A machine-learned model estimated all of the following values to approximate the stated functional; they are not calculations or measurements. Some random noise has been added.

Property: pairwise binding energy; system: a single Ru interstitial taken up by a vacancy in germanium (remark: all defects neutral); surrogate HSE06 value: 3.1 eV.
Evaluating the association energy (energy released on pairing, with all species neutral) for a single W interstitial paired with La at a site normally held by Ge at nearest-neighbour distance in germanium with surrogate HSE06 gives 2.23 eV.
The entry for the Ce(111)/TiSi2(111) (C54 structure) boundary decorated with Cl at an areal density of 2.2 nm^-2 (remark: not checked against measurements) records the surrogate r2SCAN relaxed work of separation as 2.1 J/m².
In this work, the interface segregation energy (lowest-energy interface site minus semiconductor bulk site) for one B atom in place of a host Ge atom placed at the Sc5Si3 (Mn5Si3 type)-on-Ge(001) interface (remark: an idealized interface) at the surrogate r2SCAN level is about -0.48 eV.
According to surrogate r2SCAN, the relaxed adhesion energy (work per area to split the interface, minimized over which surface keeps the impurity) for Sn(100) on VC(001) (rock salt structure) with F at an areal density of 2.6 nm^-2 trapped beneath the film (remark: not checked against measurements) equals 0.5 J/m².
Here the binding energy (energy released when two neutral defects form a neutral pair) for substitutional La on the Si site and Li substituting for Si side by side in SiGe (F-43m) is given by surrogate HSE06 as 1.8 eV.
The surrogate r2SCAN+rVV10 prediction for the film-substrate work of separation (including relaxation, with the impurity remaining on the surface where it is more stable) of a film of Ag(111) on LaGaO3(010) (orthorhombic perovskite structure) with H at an areal density of 12.1 nm^-2 at the interface (remark: this method failed a lab check: a work of adhesion's change between two substrates) is 0.8 J/m².
For K(110) on Ta-ended tungsten carbide-type TaN(0001) with C at 0.50 monolayer coverage trapped beneath the film (remark: not checked against measurements), we find the surrogate r2SCAN film-substrate work of separation (including relaxation, with the impurity remaining on the surface where it is more stable) to be about 1.42 J/m².
According to surrogate r2SCAN+rVV10, the relaxed separation work (lower of the values for leaving the impurity on the film or on the substrate) for an overlayer of In(101) on VSi-ended V3Si(001) (A15 structure) with 3.7 C atoms per square nanometre at the buried interface (remark: this method has passed no lab check, and failed one on pairs that react) equals about 1.9 J/m².
Surrogate r2SCAN work of separation (relaxed separated slabs minus the joined interface, per unit area, with the impurity on its preferred side) for Ir(111) on Ta2C(0001) (anti-CdI2 structure) with C at 3.4 atoms per nm² trapped beneath the film (remark: not checked against measurements): about 5.1 J/m².
Surrogate r2SCAN puts the interfacial work of separation (both surfaces relaxed, impurity retained by the one that binds it more strongly) for the Ni(111)/WO3(010) (monoclinic tungsten trioxide structure) stack with N impurities at 7.2e14 cm⁻² between the layers (remark: not checked against measurements) at 0.17 J/m².
The surrogate r2SCAN prediction for the segregation energy of substitutional Te on the Ge site at the boundary between Ge(111) and a film of YC2 (relaxed from COD 1532420) (remark: an idealized interface) is -2.6 eV.
